Surrogate-model predictions

Task: estimate the surrogate r2SCAN+rVV10 result for VTc(100) (Pm-3m) covered by Ni3C(01-12) (R-3c).
Answer: separation work 5.37 J/m^2

Q: What does surrogate r2SCAN+rVV10 give for Sr-terminated SrMoO3(001) (cubic perovskite type) with a Sr(001) overlayer (remark: this method has passed no lab check, and failed one on pairs that react)?
A: The ideal work of separation (W_sep) is 0.68 J/m^2.

Task: estimate the surrogate r2SCAN+rVV10 result for BN(110) (zinc blende structure) with a TiAl(101) overlayer (remark: this method failed its lab check).
Answer: ideal work of separation (W_sep) 2.31 J/m^2

Task: estimate the surrogate r2SCAN+rVV10 result for CuZn(110) on ZnWO4(010) (wolframite structure) (remark: this method failed a lab check: a work of adhesion's change between two substrates).
Answer: ideal work of separation (W_sep) 0.67 J/m^2

Q: What does surrogate r2SCAN+rVV10 give for R-3m HgIn(01-12) on Pm-3m ScRh3(111)?
A: The separation work is 2.65 J/m^2.

Q: What does surrogate r2SCAN+rVV10 give for ZrSi(010) (Cmcm) covered by TiIr3(110) (Pm-3m)?
A: The separation work is 4.75 J/m^2.

Task: estimate the surrogate r2SCAN+rVV10 result for Ti2AlN(0001) (P6_3/mmc) covered by ScAl3(111) (Pm-3m).
Answer: separation work 4.26 J/m^2

Q: What does surrogate r2SCAN+rVV10 give for F-43m NbFeSb(100) on P63/mmc WSe2(0001)?
A: The separation work is 0.88 J/m^2.

Q: What does surrogate r2SCAN+rVV10 give for Ni2B(211) (I4/mcm) covered by W(100) (Pm-3n)?
A: The separation work is 5.28 J/m^2.

Q: What does surrogate r2SCAN+rVV10 give for Ta3S2(010) (Aem2) covered by Ti5Si3(10-11) (P6_3/mcm)?
A: The separation work is 1.84 J/m^2.

Task: estimate the surrogate r2SCAN+rVV10 result for LaRh(111) (Cmcm) covered by TbMg(100) (Pm-3m).
Answer: separation work 1.86 J/m^2

Q: What does surrogate r2SCAN+rVV10 give for Bi2GeTe4(0001) (R-3m) covered by Na2O(110) (Fm-3m)?
A: The separation work is 0.39 J/m^2.

Q: What does surrogate r2SCAN+rVV10 give for Li(110) (Im-3m) covered by PtIn2(111) (Fm-3m)?
A: The separation work is 1.84 J/m^2.

Task: estimate the surrogate r2SCAN+rVV10 result for Cm ScAl3N4(010) [wurtzite (11-20)] on P63/mmc MgMoN2(0001).
Answer: separation work 2.24 J/m^2

Task: estimate the surrogate r2SCAN+rVV10 result for Fd-3m LaNi2(110) on P-62m Pd2Ge(10-10).
Answer: separation work 2.9 J/m^2

Task: estimate the surrogate r2SCAN+rVV10 result for Yb(100) (Fm-3m) covered by BaMoO3(100) (Pm-3m).
Answer: separation work 2.16 J/m^2

Q: What does surrogate r2SCAN+rVV10 give for CuTe(001) (Pmmn) covered by HfSiS(001) (P4/nmm)?
A: The separation work is 0.31 J/m^2.

Q: What does surrogate r2SCAN+rVV10 give for Cu(111) (Fm-3m) covered by Sc5Si3(10-10) (P6_3/mcm)?
A: The separation work is 3.13 J/m^2.

Q: What does surrogate r2SCAN+rVV10 give for C2/m As2Te3(201) on F-43m GaSb(110)?
A: The separation work is 0.28 J/m^2.

Q: What does surrogate r2SCAN+rVV10 give for CuAu(001) (P4/mmm) covered by ThRh3(100) (Pm-3m)?
A: The separation work is 4.92 J/m^2.

Task: estimate the surrogate r2SCAN+rVV10 result for R-3m Ba3V2O8(01-12) on Pnma Sb2Se3(100).
Answer: separation work 0.37 J/m^2

Task: estimate the surrogate r2SCAN+rVV10 result for C2/m Al2O3(100) on P4mm PbTiO3(100).
Answer: separation work 1.95 J/m^2

Q: What does surrogate r2SCAN+rVV10 give for Ir3Si(110) (I4/mcm) covered by Ir(100) (Fm-3m)?
A: The separation work is 6.53 J/m^2.

Q: What does surrogate r2SCAN+rVV10 give for Fm-3m ZrB12(100) on I4/mcm Ir3Si(001)?
A: The separation work is 5.27 J/m^2.